These calculated values have been blurred a little, so none is exact.

The approximate DFT (r2SCAN) value of the pairing energy ((O_{i}-O_{i})¹⁺ formed from O_{i}⁰ + O_{i}¹⁺, positive if bound) for the O_{i}–O_{i} pair in α-quartz silica (#154) is about 1.9 eV.
The approximate r2SCAN+rVV10 result for the unrelaxed work of adhesion of monolayer WSSe (Se side down) on Mg(0001) is about 0.5 J/m².
The entry for Sb for Si in plane 4 (site 1, with 1 Ge and 3 Si as neighbours) at a contact of amorphous Ni0.50(Si,Ge)0.50 on Si0.5Ge0.5, sample 4 records the approximate HSE06 with spin–orbit coupling change in electron Schottky barrier height as -0.81 eV.
Within the approximate hybrid DFT (HSE06) approximation, the pairing energy (neutral defects, positive if bound) for the Lu_{Hf}–S_{O} pair in m-hafnium oxide (remark: a level of Lu_Hf–S_O may be missing) takes the value about 1.51 eV.
Next is Mn incorporated on Ga or In sites at the In0.5Ga0.5As/InP(001) heterojunction interface (sheet concentration of 1.43×10¹⁴ atoms/cm²), where approximate hybrid DFT (HSE06) puts the segregation energy from bulk InP at -0.1 eV.
What does approximate hybrid DFT (HSE06) give for the E_CBM - E(0/1−) of Ti on Si's site next to a vacancy of N in beta-Si3N4 (P63/m)? 2.77 eV.
When the Re_{W}–V_{W} pair in tungstenite (tungsten disulfide) (#194) (remark: the donor level of Re_W is probably too deep) is treated with approximate hybrid DFT (HSE06), the pairing energy ((Re_{W}-V_{W})¹⁻ formed from Re_{W}¹⁺ + V_{W}²⁻, positive if bound) is about 1.12 eV.
[approximate hybrid DFT (HSE06)] The pairing energy (neutral defects, positive if bound) for As on Si's site next to a vacancy of Si in zinc-blende SiGe (F-43m, an ordered alloy) (remark: As_Si–v_Si(0) can rearrange into a lower defect) is 0.7 eV.
Approximate r2SCAN (VASP, relaxed) predicts the change in electron Schottky barrier height for P for Si in plane 4 (site 1, with 4 Si as neighbours) at a contact of amorphous Ti0.50Si0.50 on Si, sample 7 to be about -0.5 eV.
If approximate hybrid DFT (HSE06) is used for the Si_{Al}–V_{Al} pair in θ-alumina (#12) (remark: the host may rearrange around Si_Al–v_Al(0)), the resulting pairing energy (neutral defects, positive if bound) is about 5.02 eV.
The value we adopt for the approximate DFT (r2SCAN) lowest total energy found for defects 2.52 Å apart minus that of the nearest pair in the +2 charge state of As on C's site next to P on C's site in C (Fd-3m) is -2.2 eV.
At the approximate HSE06 with spin–orbit coupling level, the band offset VBM(first layer) − VBM(second layer) for an InP/InxGa1−xP (x = 0.875) heterostructure, coherently strained to (001)-oriented AlP0.4375Sb0.5625 is about 0.14 eV.
For hafnium hopping between interstitial positions in orthorhombic yttrium fluoride (+2 charge state) (remark: At the highest saddle the closed shell isn't the lowest electronic state), approximate DFT (r2SCAN) gives the migration barrier along [0 1 0] as 1.72 eV.
Based on approximate DFT (r2SCAN), the site energy when replacing germanium in the interior of Si0.5Ge0.5, with the main interface site taken as zero for Si0.5Ge0.5 on (110) Si with Pb substitution for either Ge or Si at the interface (sheet concentration of 1.19×10¹⁴ atoms/cm²) (remark: the alloy is an ordered stand-in) is estimated at 0.0 eV.
Within approximate r2SCAN with HSE06 band edges, the barrier height ΦBn for the TiRe/AlN(000-1) interface (remark: this method failed its lab check) comes to about 2.10 eV.
